Machine-learning estimates, not calculations

P6<sub>3</sub>/mmc Co (10-11)/P4/mmm MnIr (101) / ML-estimated r2SCAN+rVV10 / W<sub>sep</sub>: 4.7 J/m2
Pmc2<sub>1</sub> InGaN<sub>2</sub> (100) [wurtzite (11-20)]/F-43m CuI (110) / ML-estimated r2SCAN+rVV10 / W<sub>sep</sub>: 0.8 J/m2
Im-3m Mo(111) on Pnma GeSe(001) / ML-estimated r2SCAN+rVV10 (remark: this method failed a lab check: work of separation) / W<sub>sep</sub>: 2.9 J/m2
P63/mmc RhTe(10-10) on P63/m Nb3Se4(10-10) / ML-estimated r2SCAN+rVV10 / W<sub>sep</sub>: 1 J/m2
Pm-3m ScAl<sub>3</sub> (111)/Pnma GeSe (100) / ML-estimated r2SCAN+rVV10 (remark: this method failed a lab check: work of separation) / W<sub>sep</sub>: 0.9 J/m2
P4/mmm CoPt (001)/I4/mcm Ta<sub>2</sub>Ni (110) / ML-estimated r2SCAN+rVV10 / W<sub>sep</sub>: 5.4 J/m2
P2<sub>1</sub> HfZrO<sub>4</sub> (001) [ferroelectric hafnia (100)]/Fm-3m PbF<sub>2</sub> (110) / ML-estimated r2SCAN+rVV10 / W<sub>sep</sub>: 0.8 J/m2
P2<sub>1</sub>/m MoTe<sub>2</sub> (001)/P6<sub>3</sub>/mmc LaSeF (10-10) / ML-estimated r2SCAN+rVV10 (remark: this method failed a lab check: work of separation) / W<sub>sep</sub>: 0.2 J/m2
Pnma NiGe (001)/P4<sub>2</sub>/mnm TiO<sub>2</sub> (101) / ML-estimated r2SCAN+rVV10 (remark: this method failed a lab check: work of separation) / W<sub>sep</sub>: 0.9 J/m2
Pna2<sub>1</sub> ZnGeN<sub>2</sub> (010)/Pnma SrTa<sub>2</sub>O<sub>6</sub> (100) / ML-estimated r2SCAN+rVV10 / W<sub>sep</sub>: 1 J/m2
P-3m1 Ti2O(0001) on P-3m1 Sb2Te(0001) / ML-estimated r2SCAN+rVV10 / W<sub>sep</sub>: 2 J/m2
Fm-3m KBr (110)/P4/nmm CaHCl (001) / ML-estimated r2SCAN+rVV10 / W<sub>sep</sub>: 0.2 J/m2
Pm-3m HoHg(110) on I41/a SrZnF4(001) / ML-estimated r2SCAN+rVV10 (remark: this method failed a lab check: work of separation) / W<sub>sep</sub>: 1.5 J/m2
Cmcm TiSi2(001) on Pnma Co2Si(100) / ML-estimated r2SCAN+rVV10 / W<sub>sep</sub>: 5.1 J/m2
Fm-3m Cu (111)/P2<sub>1</sub>/m ZrTe<sub>3</sub> (001) / ML-estimated r2SCAN+rVV10 / W<sub>sep</sub>: 1.2 J/m2
R3m MoS<sub>2</sub> (0001)/R-3m TlBiS<sub>2</sub> (0001) / ML-estimated r2SCAN+rVV10 / W<sub>sep</sub>: 0.3 J/m2
Pm-3m PrB<sub>6</sub> (111)/R-3m Bi<sub>3</sub>Se<sub>4</sub> (0001) / ML-estimated r2SCAN+rVV10 / W<sub>sep</sub>: 0.5 J/m2
Pm-3m Ni<sub>3</sub>Si (110)/Pm-3n V<sub>3</sub>Si (110) / ML-estimated r2SCAN+rVV10 / W<sub>sep</sub>: 5.8 J/m2
Pm-3m LaZn(100) on Pm-3m VIr3(110) / ML-estimated r2SCAN+rVV10 / W<sub>sep</sub>: 4.5 J/m2
P6<sub>3</sub>/mmc NbSe<sub>2</sub> (0001)/Pna2<sub>1</sub> BiInO<sub>3</sub> (010) / ML-estimated r2SCAN+rVV10 (remark: this method failed a lab check: work of separation) / W<sub>sep</sub>: 0.5 J/m2
Pm-3m TiRe(110) on I-42d CuInTe2(110) / ML-estimated r2SCAN+rVV10 (remark: this method failed a lab check: work of separation) / W<sub>sep</sub>: 2.4 J/m2
P6<sub>3</sub>mc AlN (0001)A/P-3m1 CaMg<sub>2</sub>N<sub>2</sub> (0001) / ML-estimated r2SCAN+rVV10 / W<sub>sep</sub>: 2.2 J/m2
Pm-3m NbO (100)/C2/m Gd<sub>3</sub>BiO<sub>3</sub> (100) / ML-estimated r2SCAN+rVV10 (remark: this method failed a lab check: work of separation) / W<sub>sep</sub>: 2.1 J/m2
Fm-3m Cu(111) on P63mc PbI2(0001) [4H polytype] / ML-estimated r2SCAN+rVV10 (remark: this method failed a lab check: work of separation) / W<sub>sep</sub>: 0.4 J/m2